Surrogate-model predictions

Within ML-predicted HSE, N on O's site next to interstitial O in monoclinic ZrO2 (P21/c) (remark: shallow levels aren't counted) is found to have an E(6+/5+) - E_VBM of 0.03 eV.